Properties predicted by machine learning for materials that may not exist:

Calculations on trigonal NiTe2(0001) covered by cubic ZrC(100) with ML-r²SCAN+rVV10 yield a contact potential V_c of -0.62 eV.
Calculations on P63mc Ru7B3(10-10) on I4/mmm ZrH2(112) with ML-r²SCAN+rVV10 yield a contact potential V_c of 1.69 eV.
With ML-r²SCAN+rVV10, we obtain for CsCl-type TbZn(110) covered by tetragonal TiAl(001) a contact potential V_c of 0.96 eV.
Calculations on NdSc3(100) [Pm-3m] covered by tetragonal TiAl3(001) with ML-r²SCAN+rVV10 yield a contact potential V_c of 1.16 eV.
With ML-r²SCAN+rVV10, we obtain for tetragonal Zr5Te4(110) covered by monoclinic MoO2(100) a contact potential V_c of 0.81 eV.
Calculations on bcc Ra(110) covered by cubic LaSe(100) with ML-r²SCAN+rVV10 yield a contact potential V_c of -0.10 eV.
Calculations on I4/mmm NbPd3(001) on Pnma Co2Si(001) with ML-r²SCAN+rVV10 yield a contact potential V_c of -0.04 eV.
Calculations on bcc V(110) covered by hexagonal MnSb(10-10) with ML-r²SCAN+rVV10 yield a contact potential V_c of -0.29 eV.